| Compound | Space group | Functional | 12 component of the elastic stiffness tensor in Voigt notation [GPa] |
|---|---|---|---|
| Ru3CuGa4 | Pmmm | ML-r2SCAN meta-GGA | 148 |
| NH4AlF4 (ammonium tetrafluoroaluminate) | Pnma | ML-r²SCAN+rVV10 | 34 |
| WPdSn | F-43m | ML-r2SCAN meta-GGA | 134 |
| TiMo4Al | C2/m | ML-r2SCAN meta-GGA | 148 |
| Sr5Ti4Zn | P4/mmm | ML-r2SCAN meta-GGA | 17 |
| VCu2F18 | P2_1/c | ML-r²SCAN+rVV10 | 9 |
| LiNiBe4 | F-43m | ML-r2SCAN meta-GGA | 41 |
| La3Mn(PO4)4 | Pm | ML-r²SCAN+U | 36 |
| CaYMgIn6Pd | P-62m | ML-r2SCAN meta-GGA | 43 |
| LiSmSi | Pnma | ML-r2SCAN meta-GGA | 29 |
| BaLaGa4B2Ir4 | P4/nmm | ML-r2SCAN meta-GGA | 82 |
| LaSc2Be6Cu4Pt5 | P-3m1 | ML-r2SCAN meta-GGA | 120 |
| PdAg4Mg5 | P4mm | ML-r2SCAN meta-GGA | 69 |
| CoRu6Si | P4/mmm | ML-r2SCAN meta-GGA | 207 |
| Li24Sc2CuAg3Hg3 | I4/mmm | ML-r2SCAN meta-GGA | 19 |
| BaCo(SO3)F2 | P6_3 | ML-r²SCAN+U | 52 |